Estimated by a model fitted to DFT

When a vacancy of N next to a vacancy of N in α-GaN is calculated with ML-estimated HSE06, the complex binding energy for total charge +1 is 0.46 eV.